compound	space group	system	method	remark	result
Hf8C7Te2	P-3m1	(0001) surface	ML-r²SCAN	-	WF 4.62 eV
amorphous P20Se77Te3	-	-	ML-r²SCAN	a learned potential made the glass	low-frequency dielectric constant 10.6
TaRb2Te2	Ibam	-	ML-r2SCAN+rVV10	-	hole effective mass 3.19 m₀
amorphous 64SiO2-22GeO2-11ZnO-3TiO2 (mol%)	-	-	ML-r2SCAN with HSE06's shift	a learned potential made the glass; this method failed a lab check	estimated Eg (Tauc) 5.28 eV
HgGa2Se2	P-6m2	(10-10) surface, from the bulk band edges	ML-HSE06	-	VBM depth below vacuum 5.45 eV
YPd	#221	Y vacancy hopping, path: the easiest	ML-r2SCAN on a learned potential's paths	-	migration energy 0.77 eV
AuSnAs	#198	Sn–As exchange defect, charge: 0	ML-r2SCAN+rVV10	-	defect formation energy E_form of a closely spaced antisite pair 0.68 eV
Zr3SnAl3	#12	-	ML-r²SCAN	-	unscreened plasma frequency 2.52 eV
Si0.125Ge0.875/In0.0625Ga0.9375As on Si0.3125Ge0.6875(001)	-	-	ML-HSE06+SOC	this method failed a lab check	ΔEc (In0.0625Ga0.9375As relative to Si0.125Ge0.875) -0.14 eV
FePdGaHf	Pmmm	-	ML-r²SCAN	-	estimated E_gap 0.00 eV
amorphous Si59Sc30Sr11 oxide	-	-	an ML model of a learned potential	-	density (d) 2.92 g cm⁻³
LiB5O2N4	#115	-	ML-r²SCAN	-	hole effective mass 1.06 m₀
Pd(001)/MnP-structured NiSi(011)	-	-	ML-r2SCAN+rVV10	this method failed a lab check	interface separation energy 4.16 J/m2
junction between In0.625Ga0.375As0.875P0.125 and In0.75Al0.25P (substrate: InAs0.5P0.5(110))	-	-	ML-HSE06+SOC	this method failed a lab check	ΔEc (In0.75Al0.25P relative to In0.625Ga0.375As0.875P0.125) 0.52 eV
Ta2O5(100) covered by LaGa2(0001)	-	-	ML-r2SCAN+rVV10 with HSE06 band edges	this method failed a lab check	Schottky barrier Φn 0.26 eV
NbSe2/1L MoTe2	-	-	ML-r2SCAN+rVV10 with HSE06 band edges	this method failed a lab check	Schottky barrier Φn 1.37 eV